Estimated by a model fitted to DFT

the WSi2(110)/Al(110) interface was studied in ML-r2SCAN+rVV10, where its work of separation equals 2.64 J/m². Pnma CaSnO3(010) on Fm-3m CaF2(110) was studied in ML-r2SCAN+rVV10, where its work of separation equals 1.19 J/m². Within ML-r2SCAN+rVV10, P63/mmc MnAs(10-10) on P63/mmc Tm(10-11) is found to have a work of separation of 2.85 J/m². Pb(111) in contact with matlockite-type LaOCl(001) was studied in ML-r2SCAN+rVV10 (remark: this method failed a lab check: a work of adhesion's change between two substrates), where its work of separation equals 0.29 J/m². the Ga2Se3(010)/Mg2Si(110) interface was studied in ML-r2SCAN+rVV10, where its work of separation equals 0.98 J/m². Rh(001) in contact with wolframite-type InTaO4(−111) was studied in ML-r2SCAN+rVV10 (remark: this method failed a lab check: a work of adhesion's change between two substrates), where its work of separation equals 1.64 J/m². the Ti2O(01-11)/Pd(100) interface was studied in ML-r2SCAN+rVV10, where its work of separation equals 4.5 J/m². Within ML-r2SCAN+rVV10, the TaMoN(001)/TeO2(101) interface (remark: this method failed a lab check: work of separation) is found to have a work of separation of 1.5 J/m². Within ML-r2SCAN+rVV10, P4/mbm Nb3B2(100) on P-4m2 InGaSb2(100) [zincblende (110)] (remark: this method failed a lab check: work of separation) is found to have a work of separation of 2.62 J/m². the La2Zr2O7(110)/Sr3BiN(110) interface was studied in ML-r2SCAN+rVV10, where its work of separation equals 0.82 J/m². the ErMg(100)/Ni3C(11-23) interface was studied in ML-r2SCAN+rVV10, where its work of separation equals 4.02 J/m². Within ML-r2SCAN+rVV10, the Al(100)/NiB(010) interface is found to have a work of separation of 2.59 J/m². Within ML-r2SCAN+rVV10, the Co2FeAl(110)/Cu2SnS3(010) interface (remark: this method failed a lab check: work of separation) is found to have a work of separation of 2.14 J/m². Within ML-r2SCAN+rVV10, the SnF4(001)/RbLuS2(0001) interface is found to have a work of separation of 0.41 J/m². Within ML-r2SCAN+rVV10, Bi(0001) in contact with aluminium diboride-type MgB2(10−11) (remark: this method has passed no lab check, and failed one on pairs that react) is found to have a work of separation of 0.93 J/m². Within ML-r2SCAN+rVV10, Cd(0001) in contact with matlockite-type BiOCl(001) (remark: this method failed a lab check: a work of adhesion's change between two substrates) is found to have a work of separation of 0.36 J/m².